Q: What does ML-r2SCAN give for the CPd$_2$(311) surface (space group Fd$\bar{3}$m, #227)?
A: The direction-averaged surface stress (tensile positive) is 1.40 N/m.

Task: estimate the ML-r2SCAN result for the C$_3$GaTi$_4$ MAX phase(10$\bar{1}$0) surface.
Answer: direction-averaged surface stress (tensile positive) 0.81 N/m